Task: estimate the ML-r²SCAN with HSE06 band edges result for an O-on-B antisite defect (O_{B}) in boron monoxide (BO) (space group #14) (remark: further charges may be stable).
Answer: E(0/1+) - E_VBM 0.97 eV

Task: estimate the ML-HSE06 result for La on Sr's site in Ba3Sr4O7 (space group Immm) (remark: further charges may be stable).
Answer: E(0/1+) - E_VBM 3.90 eV

Task: estimate the ML-HSE06 result for a missing O atom (Va_{O}) in VIn2AsO8 (space group #151) (remark: further charges may be stable).
Answer: E(0/1+) - E_VBM 3.04 eV

Q: What does ML-r²SCAN with HSE06 band edges give for a Te dopant on a Bi site (Te_{Bi}) in YBiO4 (space group #13) (remark: further charges may be stable)?
A: The E(0/1+) - E_VBM is 2.17 eV.

Q: What does ML-DD-RSH-CAM give for a N interstitial (N_{i}) in C20H14BN (space group #8) (remark: further charges may be stable)?
A: The E(0/1+) - E_VBM is 1.26 eV.

Q: What does ML-HSE06 give for a F dopant on a S site (F_{S}) in KCuS (space group #62) (remark: further charges may be stable)?
A: The E(0/1+) - E_VBM is 1.60 eV.

Task: estimate the ML-r²SCAN with HSE06 band edges result for interstitial H (H_{i}) in GeIrSe (space group #4) (remark: further charges may be stable).
Answer: E(0/1+) - E_VBM 1.10 eV

Q: What does ML-DD-RSH-CAM give for N on O's site in BaMgTe2O7 (space group Ama2) (remark: further charges may be stable)?
A: The E(0/1+) - E_VBM is 2.69 eV.

Task: estimate the ML-HSE06 result for H vacancy in RaInSnH (space group P3m1) (remark: further charges may be stable).
Answer: E(0/1+) - E_VBM 0.48 eV

Task: estimate the ML-r²SCAN with HSE06 band edges result for interstitial H (H_{i}) in gallium orthotantalate (GaTaO4) (space group #13) (remark: further charges may be stable).
Answer: E(0/1+) - E_VBM 4.65 eV

Q: What does ML-DD-RSH-CAM give for V on Mg's site in Cu2MgSiSe3S (space group Cm) (remark: further charges may be stable)?
A: The E(0/1+) - E_VBM is 0.61 eV.

Task: estimate the ML-r²SCAN with HSE06 band edges result for a Br dopant on a S site (Br_{S}) in BaLa2ZnS5 (space group #140) (remark: further charges may be stable).
Answer: E(0/1+) - E_VBM 2.30 eV

Q: What does ML-DD-RSH-CAM give for a La dopant on a Ge site (La_{Ge}) in germanium disulphide (GeS2) (space group #43) (remark: further charges may be stable)?
A: The E(0/1+) - E_VBM is 1.52 eV.

Task: estimate the ML-r²SCAN with HSE06 band edges result for interstitial Ag in Ag3NbS4 (space group P-43m) (remark: further charges may be stable).
Answer: E(0/1+) - E_VBM 1.74 eV

Q: What does ML-HSE06 give for a vanadium dopant on a Si site in Ca3SiO (space group #164) (remark: further charges may be stable)?
A: The E(0/1+) - E_VBM is 0.07 eV.

Q: What does ML-HSE06 give for La on Ca's site in Ca3Al2Si3O12 (space group Ia-3d) (remark: further charges may be stable)?
A: The E(0/1+) - E_VBM is 6.10 eV.

Task: estimate the ML-r²SCAN with HSE06 band edges result for a F dopant on a S site (F_{S}) in NbWReS6 (space group #11) (remark: further charges may be stable).
Answer: E(0/1+) - E_VBM 0.56 eV

Task: estimate the ML-DD-RSH-CAM result for a S-on-Rb antisite defect (S_{Rb}) in CsRbGa2S4 (space group #15) (remark: further charges may be stable).
Answer: E(0/1+) - E_VBM 1.43 eV

Q: What does ML-DD-RSH-CAM give for a missing Sb atom (v_{Sb}) in BeSiSbP (space group #24) (remark: further charges may be stable)?
A: The E(0/1+) - E_VBM is 0.45 eV.

Q: What does ML-r²SCAN with HSE06 band edges give for a S dopant on a P site (S_{P}) in KBeP (space group #129) (remark: further charges may be stable)?
A: The E(0/1+) - E_VBM is 2.05 eV.

Q: What does ML-HSE06 give for a missing F atom (v_{F}) in yttrium sulfofluoride (YSF) (space group #11) (remark: further charges may be stable)?
A: The E(0/1+) - E_VBM is 3.26 eV.

Task: estimate the ML-HSE06 result for a Nb dopant on a Zr site (Nb_{Zr}) in barium zirconium oxide (BaZrO3) (space group #221) (remark: further charges may be stable).
Answer: E(0/1+) - E_VBM 3.82 eV

Task: estimate the ML-HSE06 result for Y vacancy in YAs5O14 (space group C2/c) (remark: further charges may be stable).
Answer: E(0/1+) - E_VBM 1.35 eV

Task: estimate the ML-r²SCAN+rVV10 with HSE06 band edges result for interstitial H in ZrS2 (space group R-3m) (remark: further charges may be stable).
Answer: E(0/1+) - E_VBM 1.65 eV

Task: estimate the ML-r²SCAN with HSE06 band edges result for As on Ga's site in GaAs (space group F-43m) (remark: further charges may be stable).
Answer: E(0/1+) - E_VBM 0.78 eV

Task: estimate the ML-r²SCAN+rVV10 with HSE06 band edges result for a Ni dopant on a Zn site (Ni_{Zn}) in Ca2ZnAs2 (space group #36) (remark: further charges may be stable).
Answer: E(0/1+) - E_VBM 0.01 eV

Task: estimate the ML-HSE06 result for In on S's site in CuInS2 (space group I-42d) (remark: further charges may be stable).
Answer: E(0/1+) - E_VBM 1.01 eV

Q: What does ML-HSE06 give for a Ti interstitial (Ti_{i}) in zirconium titanate (ZrTiO4) (space group #13) (remark: further charges may be stable)?
A: The E(0/1+) - E_VBM is 4.09 eV.

Task: estimate the ML-r²SCAN with HSE06 band edges result for a F dopant on an O site (F_{O}) in BaAl4O7 (space group #15) (remark: further charges may be stable).
Answer: E(0/1+) - E_VBM 5.07 eV

Q: What does ML-HSE06 give for Cr on Sc's site in ScVO2(TeO3)2 (space group P21/c) (remark: further charges may be stable)?
A: The E(0/1+) - E_VBM is 0.66 eV.

Q: What does ML-HSE06 give for a Li dopant on a Sn site (Li_{Sn}) in BeAl2SnP4 (space group #82) (remark: further charges may be stable)?
A: The E(0/1+) - E_VBM is 0.37 eV.

Task: estimate the ML-r²SCAN with HSE06 band edges result for a Rb-on-O antisite defect (Rb_{O}) in Rb4IrO5 (space group #79) (remark: further charges may be stable).
Answer: E(0/1+) - E_VBM 1.54 eV